Estimated by a model fitted to DFT

formula  symmetry  case  theory  migration barrier [eV]
SiC  P63mc  Mn migration by the interstitial mechanism, 4H, charge 0  estimated r²SCAN  2.53
wurtzite AlN  -  Br_i migration, 3+ charge state  ML-r²SCAN  1.99